| Crystal | Functional | Remark | Hole barrier from the first layer into the second [eV] |
|---|---|---|---|
| HgₓZn₁₋ₓS (x = 0.625)/In₀.₁₈₇₅Al₀.₁₈₇₅Ga₀.₆₂₅P, coherently strained to (001)-oriented InP | ML-HSE06+SOC | this method failed a lab check | -0.47 |
| AlAs0.875Sb0.125/In0.1875Al0.8125As0.5625P0.4375 on GaAs0.625Sb0.375(001) | ML-HSE06+SOC | this method failed a lab check | 0.20 |